Estimates, from a fitted model

# ML-estimated volume per atom V₀ [Å³]; ML-estimated compression modulus [GPa]; ML-estimated Debye θ [kelvins]; ML-estimated T_m [K]
F4 O2 S2 Si3, 18.27 13.0 259 559
VPt2Se2, 17.51 94 200 1331
NiHg2SeO6 (P-1), 13.96 70 223 985
Cu1 Nd1 S1 Te1, 22.9 68 245 1539
TbMn₆Ge₅.₄Sr₀.₆, 16.19 103 409 1519
Ba1 Na1 O3 Sm1, 16.66 83 351 1835
Co1 Cr8 Fe3 O16, 10.46 192 546 2173
Ba5 In4 O7 Te4, 24.0 55 206 1459